Surrogate-model predictions

{"compound": "HfO2", "space_group": "P21/c", "system": "Ag migration by the vacancy mechanism, monoclinic, on Hf's site, paired with a vacancy of Hf, charge -6", "method": "estimated r2SCAN", "diffusion barrier [eV]": 2.47}